Crystal, Space group, Theory, Enthalpy of formation [eV atom⁻¹]
Ca3Ga3Si3O14, P321, ML-r²SCAN, -2.79
MnAl2VCu2Au2, No. 160, ML-r²SCAN, -0.23